Estimated by a model fitted to DFT

## AlN (space group P6₃mc), Sb interstitial migration, wurtzite, +3 charge state
ML-r2SCAN meta-GGA results
migration barrier: 1.94 eV

## ZnSe (space group F4̄3m), As–vacancy pair moving on the Se sublattice, zinc-blende, neutral
ML-predicted HSE06 hybrid DFT results
migration barrier: 2.02 eV

## C (space group Fd-3m), Al migration by the interstitial mechanism, diamond-cubic, charge 0
surrogate r2SCAN meta-GGA results
migration barrier: 1.84 eV

## Si₃N₄ (space group P6₃/m), Lu interstitial migration, β-phase, +1 charge state
ML-predicted HSE06 hybrid DFT results
migration barrier: 0.41 eV

## ZnO (space group P6₃mc), Nb–vacancy pair moving on the Zn sublattice, wurtzite, -1 charge state
estimated r2SCAN meta-GGA results
migration barrier: 1.61 eV

## LiTaO₃ (space group R3c), Si interstitial migration, rhombohedral, +4 charge state
ML-estimated HSE06 hybrid DFT results
migration barrier: 2.5 eV

## SiC (space group P6₃mc), P interstitial migration, 4H, +5 charge state
ML-estimated r2SCAN meta-GGA results
migration barrier: 2.83 eV

## ZrO2 (space group P21/c), Y migration by the interstitial mechanism, monoclinic, charge +3
surrogate HSE06 hybrid DFT results
migration barrier: 2.28 eV